Approximate values: calculated results with some random noise added.

In the approximate r2SCAN+rVV10 description of the Cu3Au (111)/ReO3 (110) (rhenium trioxide type) interface, the work of separation is 0.82 J m⁻².
The short answer is that the approximate r2SCAN+rVV10 work of separation for the Sb (0001)/SrF2 (111) (fluorite type) interface (remark: this method failed a lab check: a work of adhesion's change between two substrates) is 0.15 J m⁻².
Our approximate r2SCAN+rVV10 estimate of the work of separation for I4/mcm FeSn2(110) on P63/mmc Nb2AlC(0001) is 3.4 J m⁻².
Result for P-3m1 Ti2O(0001) on P-6m2 TaN(11-20), approximate r2SCAN+rVV10 level, work of separation: about 4.82 J m⁻².
In approximate r2SCAN+rVV10, the work of separation associated with a film of hexagonal V2AlC (0001) on cubic SiGe (110) (remark: this method failed a lab check: work of separation) is about 3.60 J m⁻².
The work of separation that approximate r2SCAN+rVV10 assigns to a film of hexagonal Zr5Si3 (0001) on rhombohedral Bi2Te3 (0001) (remark: this method failed a lab check: work of separation) is 1.87 J m⁻².
The short answer is that the approximate r2SCAN+rVV10 work of separation for a film of orthorhombic YF3 (111) on cubic ScAuSn (110) is about 1.05 J m⁻².
For a film of cubic YMg (110) on cubic InAs (110) (remark: this method failed a lab check: work of separation), we find the approximate r2SCAN+rVV10 work of separation to be about 1.67 J m⁻².
If you need the work of separation for P63/mmc Er(0001) on F-43m InP(110) (remark: this method failed a lab check: work of separation), approximate r2SCAN+rVV10 gives about 2.56 J m⁻².
Approximate r2SCAN+rVV10 work of separation for Pm-3m FeNi3(111) on P6/mmm YCu5(0001): 3.47 J m⁻².
The approximate r2SCAN+rVV10 data give the work of separation for a film of hexagonal YCu5 (0001) on tetragonal InGaSb2 (100) [zincblende (110)] (remark: this method failed a lab check: work of separation) as about 2.31 J m⁻².
If you need the work of separation for the Rh (111)/CaF2 (111) (fluorite type) interface (remark: this method failed a lab check: a work of adhesion's change between two substrates), approximate r2SCAN+rVV10 gives 0.8 J m⁻².
Turning to the Ag (001)/ZrC (110) (rock salt type) interface, the approximate r2SCAN+rVV10 work of separation amounts to 1.87 J m⁻².
Approximate r2SCAN+rVV10 predicts the work of separation for a film of rhombohedral Th3N4 (0001) on orthorhombic ScAlN2 (010) [wurtzite (10-10)] to be 2.37 J m⁻².
Note that the approximate r2SCAN+rVV10 work of separation for a film of cubic AlP (110) on M'-type GdTaO4 (001) is about 1.22 J m⁻².
The table lists the approximate r2SCAN+rVV10 work of separation for a film of cubic Rb2PbCl6 (110) on zinc-blende BN (110) as about 0.42 J m⁻².
